Estimates, from a fitted model

Columns: ML-estimated rigidity modulus [GPa]; ML-estimated bulk modulus [GPa]; ML-estimated elastic modulus E [GPa]; ML-estimated thermal conductivity κ [W/(m K)]; ML-estimated mean atomic volume [Å³]
Mn0.98Mg0.01Sr0.0001Ca0.0099CO3 is 48 110 117 3.94 10.34
dysprosium calcium aluminum oxide (Dy2CaAl2O7) is 110 190 266 3.11 10.91
Er2CaNd2O7 is 70 140 174 1.50 14.32
Ca0.003Mg0.001Mn0.976In0.011CO3 is 47 110 116 4.15 10.34
KCo2 is 17 49 44.7 16.1 20.0
Cu0.54Mn0.46 is 51 100 133 38.2 13.33
Be2GeS4 is 38 71 97 7.1 17.66
SiMo2 is 130 250 329 19.6 14.34
scandium nickel germanide (ScNi1.92Ge0.08) is 64 140 176 15.6 13.82